crystal & symmetry & functional & remark & highest-frequency Γ mode without LO–TO splitting [1/cm] \\
\hline
Li2Mn4Tl12Fe3O17 & Aea2 & ML-r2SCAN+U & without LO-TO splitting & 727 \\